Estimates from a network trained on simulations for possibly hypothetical materials (not calculations).

ML-r²SCAN predicts that Ru2Se6N2O5 (P21) has a hole effective mass mh* of 5 m₀.
ML-r²SCAN predicts that Y₄ZrTa₃Sn₄C₂ (#5) has a resistivity ρ at 300 K of 90 μΩ cm.
ML-r2SCAN+rVV10 predicts that TlGa3(BO3)4 (P2/c) has a hole effective mass mh* of 4 m₀.
ML-r2SCAN+rVV10 gives Sb(0001)/V-ended V₂AlC(0001) (remark: this method failed a lab check) an interface separation energy of 2.1 J m-2.
ML-r²SCAN gives the Ba₂BeO₃(111̄) surface (#15) (from the bulk band edges) a valence band maximum below the vacuum level of 3.6 eV.
ML-r²SCAN gives the RhZn/Al₂O₃ interface (remark: a learned potential made the glass; this method failed a lab check) an effective metal work function of 4.1 eV.
ML-r2SCAN+rVV10 predicts that amorphous Ti₂₁.₅Y₁₉.₁O₃₅.₁N₂₄.₄ (remark: a learned potential made the glass) has an energy of formation of -2.8 eV/atom.
ML-r2SCAN with hybrid band edges predicts that amorphous Ti0.9Zn0.1O1.9 on GaN (remark: a learned potential made the glass; this method failed a lab check) has an electron barrier height of 0.7 eV.
ML-r²SCAN gives the Sr₈Zn₄SbRh₄N₃(111) surface (#5) a surface formation energy of 0.7 J m-2.
ML-r²SCAN gives Lu₄Si₆P₃N₁₇ (#8) an ε∞ (r2SCAN) of 4.8.
ML-r2SCAN on a learned potential's paths predicts that aluminum vacancy (V_Al) diffusion in SrAl₃ (#63) (path: the easiest) has a migration energy barrier of 0.5 eV.
ML-r²SCAN gives MgIn₂TiO₆ (#61) an enthalpy of formation of -2.5 eV/atom.